Estimates for ideal, clean interfaces

NbN(100) [Fm-3m] covered by HoS(100) [Fm-3m] by ML-r²SCAN+rVV10 → work of separation W_sep 1.51 J/m2
P-3m1 MgAl2C2(10-11) on C2/c LaNbO4(110) by ML-r²SCAN+rVV10 → work of separation W_sep 1.33 J/m2
TaIr₃(111) [Pm-3m] covered by TmTl(111) [Pm-3m] by ML-r²SCAN+rVV10 → work of separation W_sep 3.39 J/m2
CaCO₃(10-11) [R-3c] covered by TiO(001) [C2/m] by ML-r²SCAN+rVV10 (remark: this method failed a lab check: work of separation) → work of separation W_sep 1.22 J/m2
P63/mmc Ru(0001) on R-3m KNdTe2(0001) by ML-r²SCAN+rVV10 (remark: this method failed a lab check: work of separation) → work of separation W_sep 0.5 J/m2
LaMg₃(100) [Fm-3m] covered by Fe₂B(211) [I4/mcm] by ML-r²SCAN+rVV10 → work of separation W_sep 2.51 J/m2
TiO₂(112) [I4₁/amd] covered by AlGaAs₂(112) [P-4m2] [zincblende (110)] by ML-r²SCAN+rVV10 → work of separation W_sep 0.61 J/m2
Gd₂BiO₂(101) [I4/mmm] covered by Cu₃Au(110) [Pm-3m] by ML-r²SCAN+rVV10 → work of separation W_sep 1.51 J/m2
P63/mmc LiO(0001) on P63mc ZnO(0001)A by ML-r²SCAN+rVV10 → work of separation W_sep 1.75 J/m2
LaRh(010) [Cmcm] covered by TaN(10-10) [P-6m2] by ML-r²SCAN+rVV10 → work of separation W_sep 1.96 J/m2
NdB₃O₆(10-1) [C2/c] covered by CoGe(001) [C2/m] by ML-r²SCAN+rVV10 (remark: this method failed a lab check: work of separation) → work of separation W_sep 1.04 J/m2
Bi₂Ir₂O₇(100) [Fd-3m] covered by Nb₂Se₃(10-1) [P2₁/m] by ML-r²SCAN+rVV10 → work of separation W_sep 0.66 J/m2